Predictions of a model fitted to DFT for possibly hypothetical materials (not calculations)

A (001) slab of tetragonal Y2Nb3Si4 (P-42m) was studied in ML-r²SCAN, where its mean in-plane tensile surface stress equals 1.40 N/m. Within ML-r²SCAN, a (102) slab of tetragonal GdBi2O4I (P4/mmm) is found to have a mean in-plane tensile surface stress of 0.83 N/m. Within ML-r²SCAN+U, a (010) slab of triclinic Fe2Al2O5 (P-1) is found to have a mean in-plane tensile surface stress of 1.52 N/m. Within ML-r²SCAN, a (13-2) slab of monoclinic Ca8NiZn2 (C2/m) is found to have a mean in-plane tensile surface stress of 0.36 N/m. Within ML-r²SCAN, a (0001) slab of rhombohedral TmMo6S8 (R-3) is found to have a mean in-plane tensile surface stress of -0.04 N/m. A (001) slab of orthorhombic Ca2Ge (Pnma) was studied in ML-r²SCAN, where its mean in-plane tensile surface stress equals 0.10 N/m. Within ML-r²SCAN, a (010) slab of monoclinic BaCu(SO3)2 (C2/c) is found to have a mean in-plane tensile surface stress of 0.15 N/m. Within ML-r²SCAN, a (20-1) slab of monoclinic La3CuNi3 (C2/m) is found to have a mean in-plane tensile surface stress of 1.27 N/m. A (101) slab of triclinic Bi2AlSe2FCl4 (P-1) was studied in ML-r²SCAN+rVV10, where its mean in-plane tensile surface stress equals 0.13 N/m. A (10-1) slab of monoclinic SrNbPdS3 (P2_1/m) was studied in ML-r²SCAN+rVV10, where its mean in-plane tensile surface stress equals 0.42 N/m. Within ML-r²SCAN, a (0001) slab of rhombohedral SrZn(CN3)2 (R-3) is found to have a mean in-plane tensile surface stress of -0.12 N/m. A (001) slab of hocartite (Ag2FeSnS4) was studied in ML-r²SCAN+rVV10, where its mean in-plane tensile surface stress equals -0.07 N/m.